Neural-network predictions for known or invented materials (not calculations).

We ran ML-r2SCAN on tetragonal ordered Ni3Si0.2Ge0.8 (P-4m2) and found that its formation energy is -0.27 eV per atom.
When tetragonal Ba3NiAu2Al9 (P4/nmm) is calculated with ML-r2SCAN, the estimated electronic band gap is 0.00 eV.